Rough figures, taken from calculations and perturbed at random

4H-SiC (P63mc), nearest-neighbour configuration of the Si vacancy and an extra F atom between lattice sites
functional: approximate HSE06
remark: v_Si–F_i can rearrange into a lower defect; v_Si can rearrange into a lower defect
binding energy associated with v_Si(-1) + F_i(+1) → v_Si–F_i(0): 4.87 eV

zinc-blende GaP, V_Ga-V_P pair
functional: approximate HSE06
remark: v_Ga can rearrange into a lower defect; v_P can rearrange into a lower defect
binding energy (positive if they attract) (between neutral defects): 3.33 eV

wurtzite GaN (P63mc), B on Ga's site next to interstitial Ga
functional: approximate HSE06
binding energy (positive if they attract) (B_Ga(0) + Ga_i(+1) + e⁻ → B_Ga–Ga_i(0)): 3.7 eV

zinc-blende GaAs, carbon in place of one arsenic atom next to indium at a gallium site
functional: approximate HSE06
binding energy (positive if they attract) (between neutral defects): 0.01 eV